Calculated results with some random noise added

Task: estimate the approximate HSE result for N on O's site next to interstitial Cu in alpha-Al2O3 (R-3c) (remark: the host may rearrange around N_O–Cu_i(-2)).
Answer: transition level above valence band (0/-2) 7.59 eV

Q: What does approximate HSE give for an Y vacancy defect adjacent to F on the O site (Vac_{Y}–F_{O}) in cubic Y₂O₃ (remark: the host may rearrange around F_O–v_Y(+2); the host may rearrange around F_O–v_Y(+1))?
A: The transition level above valence band (+2/+1) is 0.5 eV.

Q: What does approximate HSE give for Mg on the Hf site adjacent to Al on the Hf site (Mg_{Hf}–Al_{Hf}) in o-HfO₂ (Pca2₁, #29) (remark: the host may rearrange around Al_Hf–Mg_Hf(0); the host may rearrange around Al_Hf–Mg_Hf(-1))?
A: The transition level above valence band (0/-1) is 1.27 eV.

Task: estimate the approximate HSE result for the vacancy (Vac_{C}) in cubic diamond (C).
Answer: transition level above valence band (-1/-2) 4.57 eV

Task: estimate the approximate HSE result for an O self-interstitial adjacent to an O self-interstitial (Oᵢ–Oᵢ) in α-quartz SiO₂ (remark: O_i–O_i(-3) is lower with its parts further apart; O_i–O_i(-3) may not be converged).
Answer: transition level above valence band (-2/-3) 7.39 eV

Q: What does approximate HSE give for S on the N site adjacent to Cd on the Ga site (S_{N}–Cd_{Ga}) in wurtzite GaN?
A: The transition level above valence band (+1/0) is -0.24 eV.

Task: estimate the approximate HSE result for a Zn vacancy defect adjacent to Al on the Zn site (Vac_{Zn}–Al_{Zn}) in wurtzite ZnO (P6₃mc, #186).
Answer: transition level above valence band (+1/0) -0.3 eV

Q: What does approximate HSE give for B on C's site next to P on Si's site in 3C-SiC (F-43m)?
A: The transition level above valence band (+1/0) is 0.46 eV.

Q: What does approximate HSE give for Ga on Si's site next to Ga on Si's site in diamond cubic Si (Fd-3m)?
A: The transition level above valence band (-1/-2) is 0.34 eV.

Task: estimate the approximate HSE result for an O self-interstitial adjacent to Al on the Ga site (Oᵢ–Al_{Ga}) in monoclinic Ga₂O₃.
Answer: transition level above valence band (+1/0) 1.19 eV

Task: estimate the approximate HSE result for a germanium divacancy (Vac_{Ge}–Vac_{Ge}) in zinc-blende SiGe (F4̄3m, #216) (alloy with ordered site occupancy) (remark: v_Ge–v_Ge(-1) can rearrange into a lower defect; v_Ge–v_Ge(-2) can rearrange into a lower defect; a lower state of v_Ge–v_Ge(-2) may be missing).
Answer: transition level above valence band (-1/-2) 0.43 eV